# Surrogate-model predictions (not simulated directly)

[ML-HSE06] Al4Ag2Hg4Te3Se8 (P-1), La on Hg's site (remark: further charges may be stable): (0/+) defect level above the top of the valence band = 1.40 eV
[ML-HSE06] HgCd2Se3 (Cc), H interstitial (remark: further charges may be stable): (0/+) defect level above the top of the valence band = 0.95 eV
[ML-HSE06] SrLaY5O10 (P4_2/m), interstitial O (remark: further charges may be stable): (0/+) defect level above the top of the valence band = 0.51 eV
[ML-r²SCAN with HSE06 band edges] CaSc2S4 (Pnma), La replacing Ca (remark: further charges may be stable): (0/+) defect level above the top of the valence band = 2.24 eV
[ML-DD-RSH-CAM] Ag3NbSe2S2 (Cmm2), W replacing Nb (remark: further charges may be stable): (0/+) defect level above the top of the valence band = 1.30 eV
[ML-HSE06] Ba3MgSb2O9 (P-3m1), O vacancy (remark: further charges may be stable): (0/+) defect level above the top of the valence band = 2.38 eV
[ML-HSE06] Li2InGaS4 (I-4), Fe replacing Li (remark: further charges may be stable): (0/+) defect level above the top of the valence band = 2.59 eV
[ML-r²SCAN with HSE06 band edges] SrGe2P2 (P4_2mc), Ge monovacancy (remark: further charges may be stable): (0/+) defect level above the top of the valence band = 0.19 eV
[ML-r²SCAN with HSE06 band edges] Y2AgCuO4 (P-1), F replacing O (remark: further charges may be stable): (0/+) defect level above the top of the valence band = 2.36 eV
[ML-HSE06] CaC2 (I4/mmm), interstitial Cu (remark: further charges may be stable): (0/+) defect level above the top of the valence band = 2.72 eV
[ML-HSE06] SrIn2Se4 (Fddd), Mo on In's site (remark: further charges may be stable): (0/+) defect level above the top of the valence band = 1.20 eV
[ML-r²SCAN with HSE06 band edges] ZnS (R3m), Fe on Zn's site (remark: further charges may be stable): (0/+) defect level above the top of the valence band = 0.98 eV
[ML-HSE06] MoZnO4 (Cmc2_1), O monovacancy (remark: further charges may be stable): (0/+) defect level above the top of the valence band = 3.36 eV
[ML-r²SCAN with HSE06 band edges] potassium magnesium fluoride (Pm-3m), Sr interstitial (remark: further charges may be stable): (0/+) defect level above the top of the valence band = 8.25 eV
[ML-r²SCAN with HSE06 band edges] Dy2Mo3O12 (Pba2), Co replacing Mo (remark: further charges may be stable; 4f levels left out): (0/+) defect level above the top of the valence band = 1.31 eV
[ML-r²SCAN with HSE06 band edges] calcium stannate (R-3c), Li interstitial (remark: further charges may be stable): (0/+) defect level above the top of the valence band = 4.14 eV
[ML-r²SCAN with HSE06 band edges] Y4GeO8 (Pnma), Zr on Y's site (remark: further charges may be stable): (0/+) defect level above the top of the valence band = 4.33 eV
[ML-HSE06] PbSnGeSe3 (P3m1), Be replacing Sn (remark: further charges may be stable): (0/+) defect level above the top of the valence band = 0.01 eV
[ML-DD-RSH-CAM] cadmium oxide (P6_3mc), interstitial O (remark: further charges may be stable): (0/+) defect level above the top of the valence band = 1.23 eV
[ML-r²SCAN with HSE06 band edges] BeTiN2 (P-4m2), Ti vacancy (remark: further charges may be stable): (0/+) defect level above the top of the valence band = 1.76 eV
[ML-HSE06] nickel metavanadate (C2/m), interstitial O (remark: further charges may be stable): (0/+) defect level above the top of the valence band = 1.42 eV
[ML-r²SCAN with HSE06 band edges] AuAsO4 (C2/c), interstitial H (remark: further charges may be stable): (0/+) defect level above the top of the valence band = 2.22 eV
[ML-r²SCAN with HSE06 band edges] SrHgCl4 (Cmc2_1), Cl monovacancy (remark: further charges may be stable): (0/+) defect level above the top of the valence band = 2.82 eV
[ML-r²SCAN with HSE06 band edges] NaTa3O8 (Cmcm), P replacing O (remark: further charges may be stable): (0/+) defect level above the top of the valence band = 3.07 eV
[ML-r²SCAN+rVV10 with HSE06 band edges] Cd2ZnSe3 (Imm2), interstitial Cd (remark: further charges may be stable): (0/+) defect level above the top of the valence band = 1.68 eV
[ML-r²SCAN with HSE06 band edges] ordered Cd0.5Zn0.5S (Pmc2_1), Li replacing Zn (remark: further charges may be stable): (0/+) defect level above the top of the valence band = 0.17 eV
[ML-HSE06] GaAs (F-43m), Ge on As's site (remark: further charges may be stable): (0/+) defect level above the top of the valence band = 0.01 eV
[ML-r²SCAN with HSE06 band edges] ordered In0.5Al0.5N (I-42d), Sn replacing In (remark: further charges may be stable): (0/+) defect level above the top of the valence band = 2.56 eV
[ML-HSE06] Li2BeCdP2 (Pnma), P antisite on the Be site (remark: further charges may be stable): (0/+) defect level above the top of the valence band = 0.84 eV
[ML-r²SCAN with HSE06 band edges] Al5Sb3O3 (Pmm2), O antisite on the Sb site (remark: further charges may be stable): (0/+) defect level above the top of the valence band = 0.81 eV
[ML-DD-RSH-CAM] Sr3Y2O6 (I4/mmm), O monovacancy (remark: further charges may be stable): (0/+) defect level above the top of the valence band = 4.70 eV
[ML-DD-RSH-CAM] GaAlO3 (C2/m), Si replacing Ga (remark: further charges may be stable): (0/+) defect level above the top of the valence band = 6.71 eV